La3In5 (P63/mcm); ML-r2SCAN+rVV10; energy of cohesion 3.84 eV atom⁻¹
Rb2CrF6 (P-3m1); ML-r2SCAN+U; energy difference from the first conduction band to the next with the same spin 2.76 eV